Estimates from a network trained on simulations for materials that may not exist (not simulated directly)

[ML-r2SCAN+rVV10] Ag2HgSiTe4 (space group I-4), temperature: 300: mean lattice thermal conductivity with one isotope of each element at 300 K by the Boltzmann equation in r2SCAN = 0.38 W/(m K)